This document contains no calculations or measurements, only machine-learned estimates of what each named method would give. Some random noise has been added.

[ML-r2SCAN] The relaxed work of adhesion for Ru(0001) bonded to Si3N4(10-10) (β-silicon nitride structure) with H at 5.7 atoms per nm² in between (remark: not checked against measurements) is about 0.8 J/m².
What does ML-r2SCAN give for the work of separation (relaxed, with the impurity staying on whichever surface gives the lower energy) of an interface holding O at 0.83 monolayer coverage between Mo(110) and NbB(010) (CrB structure) (remark: not checked against measurements)? 3.23 J/m2.
Within the ML-r2SCAN+rVV10 approximation, the relaxed work of separation (impurity left on the energetically preferred surface) for Rh(001) on A-type sesquioxide-type La2O3(0001) with 1/2 ML of Cl between them (remark: this method failed a lab check: a work of adhesion's change between two substrates) takes the value 0.7 J/m2.
For a layer of Mg(0001) on a substrate of B-ended ScB2(11-21) (aluminium diboride structure) with H at an areal density of 4.8 nm^-2 sandwiched between them (remark: this method has passed no lab check, and failed one on pairs that react), ML-r2SCAN+rVV10 gives the work of separation (relaxed separated slabs minus the joined interface, per unit area, with the impurity on its preferred side) as about 2.0 J/m2.
The ML-r2SCAN number for the relaxed separation work (lower of the values for leaving the impurity on the film or on the substrate) of In(101) bonded to tetragonal zirconia-type HfO2(101) with an amount of F equivalent to 1.17 ML in between (remark: not checked against measurements) is 1.07 J/m2.
In the case of the TiAl(101)/Hf-ended orthorhombic perovskite-type SrHfO3(101) interface with Cl at 0.60 monolayer coverage (remark: this method failed a lab check: a work of adhesion's change between two substrates), the separation energy per unit area (after relaxation, impurity kept on the side that minimizes the energy) from ML-r2SCAN+rVV10 is 0.5 J/m2.
For Cd(0001) on B-ended Ta2B(001) (CuAl2 structure) with B at a dose of 1.1e15 cm^-2 between them (remark: this method has passed no lab check, and failed one on pairs that react), the ML-r2SCAN+rVV10 relaxed work of separation (impurity left on the energetically preferred surface) is 1.46 J/m².
We report the ML-r2SCAN+rVV10 relaxed work of separation (impurity left on the energetically preferred surface) for Nb(110) on anti-CdI2-type Ta2C(01-11) with O at 12.6 atoms per nm² trapped beneath the film (remark: this method has passed no lab check, and failed one on pairs that react) as 2.7 J/m2.
Using ML-r2SCAN, we find that the relaxed work of separation (cost per unit area of detaching the film, with the impurity on the more favourable face) for Pd(001) in contact with baddeleyite-type HfO2(111) across an interface containing P at a dose of 1.0e15 cm^-2 (remark: not checked against measurements) is 0.2 J/m2.
The predicted work of separation after relaxation for Ga2O3(100) (β-gallia structure) coated with Os(0001), with C at a coverage of 3/4 ML at the boundary (remark: not checked against measurements), using ML-r2SCAN, is about 0.4 J/m².
This section concerns Mo(110) on LaScO3(010) (orthorhombic perovskite structure) with N impurities at 1.4e15 cm⁻² trapped beneath the film (remark: this method failed a lab check: a work of adhesion's change between two substrates), whose separation energy per unit area (after relaxation, impurity kept on the side that minimizes the energy) in ML-r2SCAN+rVV10 is 1.2 J/m2.
For the relaxed work of separation of delafossite-type PtCoO2(11-20) covered first with N at a coverage of 1/4 ML and then with Rh(111) (remark: not checked against measurements), ML-r2SCAN yields 1.6 J/m2.
Next is a layer of W(110) on a substrate of X1 oxyorthosilicate-type La2SiO5(-101) with 11.7 atoms/nm² of B sandwiched between them (remark: not checked against measurements), where ML-r2SCAN puts the relaxed separation energy per unit area at about 0.54 J/m2.
ML-r2SCAN puts the relaxed work of adhesion for the Cu(111)/Zr-ended ZrB2(0001) (aluminium diboride structure) stack with N impurities at 3.3e14 cm⁻² between the layers (remark: not checked against measurements) at 2.8 J/m².
Estimated relaxed work of separation for Ga(010) on WSi-ended W5Si3-type W5Si3(110) with Cl impurities at 1.3e15 cm⁻² where the two meet (remark: this method has passed no lab check, and failed one on pairs that react) (ML-r2SCAN+rVV10): about 1.45 J/m2.
Based on ML-r2SCAN, the relaxed interfacial work of separation for Ba(110) bonded to rock salt-type TiC(110) with N impurities at 1.9e14 cm⁻² in between (remark: not checked against measurements) is estimated at 1.80 J/m2.
We report the ML-r2SCAN relaxed adhesion energy (work per area to split the interface, minimized over which surface keeps the impurity) for the Co(0001)/fluorite-type CaF2(111) junction incorporating a sheet density of 2.6e14 Cl atoms per cm² (remark: not checked against measurements) as 0.3 J/m2.
